Properties predicted by machine learning for possibly hypothetical materials

ML-r²SCAN+rVV10 with HSE06 band edges gives the W(111) (Pm-3n)/NaCl(100) (Fm-3m) interface (remark: this method failed a lab check) a φ_Bn of 1.9 eV.
ML-r²SCAN+rVV10 with HSE06 band edges predicts that the HgIn(01-12) (R-3m)/MgPdF6(21-3-2) (R-3) interface (remark: this method failed a lab check) has a φ_Bn of 0.7 eV.
ML-r²SCAN+rVV10 with HSE06 band edges gives P-62m TaN(10-11) on I-42d CuAlSe2(101) (remark: this method failed a lab check) a φ_Bn of 1.0 eV.
ML-r²SCAN+rVV10 with HSE06 band edges predicts that the Al(110) (Fm-3m)/Cs2ZrCl6(100) (Fm-3m) interface (remark: this method failed a lab check) has a φ_Bn of 1.1 eV.
ML-r²SCAN+rVV10 with HSE06 band edges gives the PdSi(101) (Pnma)/GaP(100) (F-43m) interface (remark: this method failed a lab check) a φ_Bn of 1.5 eV.
ML-r²SCAN+rVV10 with HSE06 band edges gives Fm-3m Cu(100) on R3m GeTe(11-20) (remark: this method failed a lab check) a φ_Bn of 0.5 eV.
ML-r²SCAN+rVV10 with HSE06 band edges gives the WN(10-12) (P-6m2)/BaZrO3(100) (Pm-3m) interface (remark: this method failed a lab check) a φ_Bn of 1.1 eV.
ML-r²SCAN+rVV10 with HSE06 band edges predicts that the LuS(100) (Fm-3m)/Zn3Mo2O9(10-2) (P2_1/m) interface (remark: this method failed a lab check) has a φ_Bn of 0.6 eV.